# Properties predicted by machine learning for real and hypothetical materials (not first-principles results)

Task: estimate the ML-r²SCAN+rVV10 result for Fm-3m PbF2(111) on R-3m Ba3V2O8(01-12) (remark: this method failed a lab check).
Answer: work of separation 0.86 J/m²

Task: estimate the ML-r²SCAN+rVV10 result for P2O5(100) with a TeO3(10-11) overlayer (remark: this method failed a lab check).
Answer: work of separation 0.75 J/m²